Estimates from a network trained on simulations for known or invented materials

Calculations on HgSnF6 (space group I41/a, tetragonal) with ML-r²SCAN yield a G of 14.9 GPa. With ML-r²SCAN, we obtain for V3Ir4Al (space group P4/mmm, tetragonal) a G of 139 GPa.